Learned estimates of DFT results for possibly hypothetical materials (not first-principles results)

Task: estimate the ML-r2SCAN meta-GGA result for TiHf2Fe2 [C2/m].
Answer: plasma frequency 2.66 eV

Q: What does ML-r²SCAN+rVV10 give for MgTi2O5(110) surface [Cmcm]?
A: The ionization potential is 6.98 eV.

Task: estimate the ML-r2SCAN meta-GGA result for Ba2Pt4AgGe3 [P-4m2].
Answer: shear modulus 19.5 GPa

Task: estimate the ML-r²SCAN+rVV10 result for Bi2Te3 monolayer supported on Pt(100).
Answer: unrelaxed work of separation 2.55 J/m²

Task: estimate the ML-r²SCAN+rVV10 result for amorphous Ta2O5-doped SiO2 (14.3 mol% Ta2O5) (remark: a learned potential made the glass).
Answer: density 3.58 g/cm³

Q: What does ML-r²SCAN+U+rVV10 give for MnLa4H4O4·4H2O [P-1] (remark: without LO-TO splitting)?
A: The highest zone-center phonon is 3541 cm-1.

Task: estimate the ML-r²SCAN+rVV10 result for CsK3Se2 [Pmc21].
Answer: estimated band gap 2.51 eV

Task: estimate the ML-RPBE result for Ni3IO4(110) surface [Fm-3m].
Answer: adsorption energy of OH by RPBE 0.24 eV